Values estimated by a neural network for possibly hypothetical materials (not calculations).

Task: estimate the ML-r²SCAN result for orthorhombic ScSn$_6$Ge$_2$Ir$_{27}$ in Immm, #71.
Answer: ratio of absorption cross-section to particle volume for a small sphere suspended in water at wavelengths of 700 to 1350 nm 3.36 μm²/μm³

Task: estimate the ML-r2SCAN+rVV10 and r2SCAN result for rhombohedral Mg$_4$TeS$_3$ in R3m, #160.
Answer: highest longitudinal piezoelectric charge constant d 6.5 pC/N

Task: estimate the ML-r²SCAN result for Ru4Al3Si in P4/mmm.
Answer: universal anisotropy index A^U 0.037

Q: What does ML-r2SCAN+rVV10 give for monoclinic LaBi$_3$O$_6$ in C2, #5?
A: The vibrational contribution to the free energy at 100 K is 41.9 meV atom⁻¹.

Task: estimate the ML-r2SCAN+rVV10 shifted to the HSE06 gap result for monoclinic NaBa$_3$Br$_7$ in C2/m, #12.
Answer: direct absorption edge (α = 10 μm⁻¹) 6.16 eV

Q: What does ML-r2SCAN shifted to the HSE06 gap give for TlNbWO6 in P-1?
A: The n$_c$(589 nm) is 2.27.

Q: What does ML-r2SCAN+rVV10 give for RbHfS2 in R-3m?
A: The ε$_2$ at 1.25 eV excluding the intraband (Drude) term is 0.81.

Q: What does ML-r²SCAN give for tetragonal HfTiBi in I4/mmm, #139?
A: The elastic constant C$_{13}$ is 70 GPa.

Task: estimate the ML-r2SCAN+rVV10 shifted to the HSE06 gap result for BaAgScSe3 in Cmcm.
Answer: refractive index extrapolated to infinite wavelength 2.71

Q: What does ML-HSE06 give for trigonal Fr$_4$KCl$_5$ in P-31m, #162?
A: The predicted SOC-corrected band gap is 5.47 eV.

Task: estimate the ML-r²SCAN result for tetragonal Ta$_4$ZnIn$_7$Si$_2$ in P-4, #81.
Answer: ω$_{max}$ 359 cm-1

Task: estimate the ML-r²SCAN result for tetragonal Y$_2$Pd$_3$AgPt$_4$ in P-4m2, #115.
Answer: visible light transmittance of a 10 nm film 22.1 %